Machine-learning estimates, not calculations

Q: What does ML-HSE give for an oxygen–phosphorus defect pair (O_i–P_Hf) in ordered Hf0.5Zr0.5O2 (Pc, No. 7) (an ordered alloy)?
A: The binding energy of the complex (P_Hf^{+1} + O_i^{-2} ⇌ (P_Hf-O_i)^{-1}, energy cost of separating the pair) is 1.19 eV.

Task: estimate the ML-HSE result for a vacancy–aluminum defect pair (V_O–Al_Sc) in cubic Sc2O3 (remark: shallow levels aren't counted).
Answer: donor level (+1/0) above Ev 4.39 eV

Task: estimate the surrogate HSE result for a copper–hafnium defect pair (Cu_i–Hf_Zr) in baddeleyite (ZrO2).
Answer: binding energy of the complex (EF at the CBM, energy cost of separating the pair) 0.11 eV

Q: What does estimated HSE give for an oxygen–oxygen defect pair (O_i–O_i) in tungstenite (WS2) (P6_3/mmc, No. 194) (remark: shallow levels aren't counted)?
A: The transition level (0/−2) above Ev is 1.18 eV.

Q: What does estimated r²SCAN give for interstitial molybdenum diffusion in rutile GeO2 (charge state +4)?
A: The migration barrier is 1.79 eV.

Q: What does ML-HSE give for a tin–boron defect pair (Sn_Al–B_Al) in wurtzite AlN?
A: The binding energy of the complex (B_Al^{+1} + Sn_Al^{+1} ⇌ (B_Al-Sn_Al)^{+2}, energy cost of separating the pair) is -0.33 eV.

Q: What does ML-HSE give for a carbon–carbon defect pair (C_i–C_i) in wurtzite ZnO (P6_3mc, No. 186)?
A: The binding energy of the complex (C_i^{0} + C_i^{0} ⇌ (C_i-C_i)^{0}, energy cost of separating the pair) is 2.05 eV.

Q: What does surrogate r²SCAN give for interstitial antimony diffusion in zinc-blende ZnSe (charge state -1)?
A: The migration barrier is 0.71 eV.

Q: What does surrogate HSE give for Nb on Hf's site next to interstitial K in monoclinic HfO2 (P21/c)?
A: The binding energy of the complex (Nb_Hf^{-1} + K_i^{0} ⇌ (Nb_Hf-K_i)^{-1}, energy cost of separating the pair) is 0.44 eV.

Task: estimate the estimated HSE result for a lithium–boron defect pair (Li_Ga–B_In) in CuAu-I ordered In0.5Ga0.5As (an ordered alloy).
Answer: binding energy of the complex (B_In^{0} + Li_Ga^{-1} ⇌ (B_In-Li_Ga)^{-1}, energy cost of separating the pair) 0.27 eV

Task: estimate the ML-estimated HSE result for As on C's site next to Cl on C's site in 3C-SiC (F-43m) (remark: shallow levels aren't counted).
Answer: triple donor level (+3/+2) above Ev 1.27 eV

Task: estimate the ML-estimated HSE result for an iron–silicon defect pair (Fe_i–Si_Ga) in InGaZnO4 (P2/m, No. 10) (an ordered alloy) (remark: shallow levels aren't counted).
Answer: double donor level (+2/+1) below Ec 0.53 eV